| crystal | functional | remark | interfacial work of separation [J m-2] |
|---|---|---|---|
| Ag (111)/Pt2Si (101) interface | ML-r2SCAN+rVV10 | this method failed a lab check | 2.27 |
| Mg(0001) on N-ended TaN(0001) (tungsten carbide structure) | ML-r2SCAN+rVV10 | this method failed a lab check | 3.94 |
| Sc (0001)/PdSi (011) interface | ML-r2SCAN+rVV10 | this method failed a lab check | 3.65 |
| Pt (111)/Ca-terminated CaZrO3 (010) interface | ML-r2SCAN+rVV10 | this method failed a lab check | 1.33 |
| Cd (0001)/MoO3 (100) interface | ML-r2SCAN+rVV10 | this method failed a lab check | 0.64 |
| Pd (001)/BeO (10−10) interface | ML-r2SCAN+rVV10 | this method failed a lab check | 0.93 |
| NiAl (110)/V2C (111) interface | ML-r2SCAN+rVV10 | this method failed a lab check | 3.13 |
| Ta (110)/zinc blende-type BN (110) interface | ML-r2SCAN+rVV10 | this method failed a lab check | 2.96 |
| Ni(111) on LaInO3(010) (orthorhombic perovskite structure) | ML-r2SCAN+rVV10 | this method failed a lab check | 2.31 |
| CuAu (101)/B-terminated ScB2 (0001) interface | ML-r2SCAN+rVV10 | this method failed a lab check | 3.39 |
| Pt(111) on HfC(110) (rock salt structure) | ML-r2SCAN+rVV10 | this method failed a lab check | 4.97 |
| TiN (001)/GaPO4 (01−12) interface | ML-r2SCAN+rVV10 | this method failed a lab check | 1.22 |
| Au (111)/LiGaO2 (100) interface | ML-r2SCAN+rVV10 | this method failed a lab check | 1.27 |
| Ta (110)/OsO2 (110) interface | ML-r2SCAN+rVV10 | this method failed a lab check | 4.87 |
| NiAl (110)/RuO2 (110) interface | ML-r2SCAN+rVV10 | this method failed a lab check | 2.59 |
| Rh (111)/Si-terminated CoSi (111) interface | ML-r2SCAN+rVV10 | this method failed a lab check | 4.32 |
| V(110) on ZnF2(100) (rutile structure) | ML-r2SCAN+rVV10 | this method failed a lab check | 2.48 |
| Al (001)/B-terminated ScB2 (11−21) interface | ML-r2SCAN+rVV10 | this method failed a lab check | 2.97 |
| Al3Sc (111)/NiGe (011) interface | ML-r2SCAN+rVV10 | this method failed a lab check | 2.26 |
| Ir(001) on KBr(001) (rock salt structure) | ML-r2SCAN+rVV10 | this method failed a lab check | 0.61 |
| Rh (001)/Pd2Si (11−21) interface | ML-r2SCAN+rVV10 | this method failed a lab check | 4.20 |
| Pd (111)/Co-terminated CoSi (111) interface | ML-r2SCAN+rVV10 | this method failed a lab check | 3.85 |
| Os (0001)/MoSi-terminated Mo3Si (001) interface | ML-r2SCAN+rVV10 | this method failed a lab check | 4.77 |
| Co (0001)/B-terminated ScB2 (11−21) interface | ML-r2SCAN+rVV10 | this method failed a lab check | 4.46 |
| Mg (0001)/MgF2 (100) interface | ML-r2SCAN+rVV10 | this method failed a lab check | 0.32 |
| CuAu(101) on Mo-ended Mo2B(001) (CuAl2 structure) | ML-r2SCAN+rVV10 | this method failed a lab check | 3.84 |
| Bi(0001) on Li2SiO3(100) (lithium metasilicate structure) | ML-r2SCAN+rVV10 | this method failed a lab check | 0.22 |
| RuAl(110) on RuSi(110) (caesium chloride structure) | ML-r2SCAN+rVV10 | this method failed a lab check | 4.24 |
| Os (0001)/CaTiO3 (001) interface | ML-r2SCAN+rVV10 | this method failed a lab check | 1.33 |
| W (110)/ReO3 (110) interface | ML-r2SCAN+rVV10 | this method failed a lab check | 2.78 |
| Ru (0001)/TiSi-terminated Ti5Si3 (0001) interface | ML-r2SCAN+rVV10 | this method failed a lab check | 4.69 |
| Re (0001)/PtSi (210) interface | ML-r2SCAN+rVV10 | this method failed a lab check | 3.52 |